Machine-learning estimates, not calculations

{"compound": "bulk 2H-WS2", "system": "Be at an interstitial site adjacent to B at a site normally held by W", "method": "estimated HSE06", "remark": "shallow levels aren't counted", "charge transition level (0/-1) below the conduction band minimum [eV]": 1.22}